Predictions of a model fitted to DFT for materials that may not exist (not calculations).

ML-r²SCAN predicts that CrAu₇ in Fm3̄m has a reflectance at 650 nm of 75 %.
ML-r²SCAN gives Zr₃Cu₂Al₇ in R3̄m a ρλ along the worst axis of 31 ×10⁻¹⁶ Ω m².
ML-r²SCAN predicts that Rb₄Sn₃F₁₀ in C2/c has a slope of Eg versus pressure of -134 meV/GPa.
ML-r2SCAN+rVV10 predicts that CsRbAu₂O₂ in Amm2 has a cohesive energy with SOC of 3.4 eV/atom.
ML-r²SCAN gives Ti2ScPt3Si4 in P-4m2 a reflectance at 633 nm of 52 %.
ML-r²SCAN predicts that MgFeCoAs₂ in C222 has an elastic stiffness constant C66 of 36 GPa.
ML-r2SCAN+U shifted to the HSE06 gap gives SrNiPt₃O₈ in R3̄m a Vd of 19.
ML-r²SCAN gives La₂Ir₃ZnP₄ in P4̄m2 a N(EF) with SOC of 0.33 per eV per atom.
ML-r²SCAN gives Ni2TaAl in P63/mmc a saturation magnetisation μ_0M_s of 0.03 T.
ML-r²SCAN gives SrZnOSe in P3m1 an estimated smallest direct band-gap energy Eg,dir of 2.5 eV.
ML-r²SCAN predicts that La₆Gd₂O₁₁ in Pm has a Young's modulus (Y) of 117 GPa.
ML-r²SCAN gives KEu₂NbO₆ in C2/m (at a temperature of 300 K) a CV/V of 2.3 MJ/(m³ K).
ML-r²SCAN predicts that Sr₂Y₃NbZn₂O₁₁ in Cc has a vibrational free energy at 200 K of 43 meV per atom.
ML-r2SCAN shifted to the HSE06 gap predicts that NaGaOSe in Pmc2₁ has an estimated offset of the absorption onset above the band gap of 0.11 eV.
ML-r2SCAN with HSE06 band edges predicts that F on O's site in Dy2O3 in P-3m1 (in the growth that favours it most) (remark: further charges may be stable) has an E_f(q = +1, EF = E_VBM) of -4.2 eV.
ML-r²SCAN gives Cu7Sn3 in C2/m a reflectance at 450 nm of 65 %.
ML-HSE predicts that Al₄GeS₄ in Pa3̄ has an estimated band gap with SOC of 3.4 eV.
ML-r²SCAN gives Ag3DySb2 in P3m1 a reflectance at the dip of 48 %.
ML-r2SCAN+rVV10 predicts that VOF3 in Cmc21 has a density of states effective mass for electrons of 13 m_e.
ML-r²SCAN predicts that LiCa₃Si₈ in Pm3̄m has a λ at the reflectance dip of 528 nm.
ML-r²SCAN gives Ba₆Sr₂Au in Fm3̄m a CIELAB lightness L* of 83.
ML-r²SCAN predicts that NiIrSn in P6₃/mmc has a bulk modulus divided by modulus of rigidity of 3.9.
ML-r²SCAN predicts that Ba₂MgPt₂Cu in P4̄m2 has an absolute DOS spin polarization at EF of 5 %.
ML-r²SCAN gives BeZn₉PdRh₃ in C2/m an interband imaginary permittivity ε″ at 1 eV of 35.